Estimated by a model fitted to DFT

Task: estimate the ML-estimated r2SCAN+rVV10 result for orthorhombic IrGe(001) deposited on cubic Si(100) (remark: this method failed a lab check: work of separation).
Answer: work of separation 2.56 J/m²